Estimates, from a fitted model

ML-estimated Poisson's ratio
Ba3N2: 0.34
HoMg<sub>2</sub>: 0.26
KB<sub>3</sub>H<sub>12</sub>Pd<sub>2</sub>: 0.30
PtSe<sub>1.9</sub>S<sub>0.1</sub>: 0.25
Ti<sub>5</sub>SnB<sub>2</sub>: 0.23
Rb<sub>2</sub>EuClO<sub>2</sub>: 0.28
NbCoNi (Fm-3m): 0.31
Zn<sub>2</sub>N: 0.31
Ni<sub>2</sub>ZnNbSb<sub>2</sub>: 0.30
Ag<sub>2</sub>Se<sub>0.27</sub>S<sub>0.73</sub>: 0.40
SiC<sub>1.017</sub>Cu<sub>0.0162</sub>Ru<sub>0.0028</sub>: 0.17
Mg<sub>2</sub>Ru<sub>3</sub>Au<sub>5</sub>: 0.33
Sr(HO)<sub>2</sub>: 0.24
La<sub>0.4</sub>Ho<sub>2.6</sub>TaO<sub>7</sub>: 0.26
Nb<sub>0.6</sub>Ta<sub>0.4</sub>C<sub>0.87</sub>: 0.23
Sr0.93Ca0.07MoO3: 0.31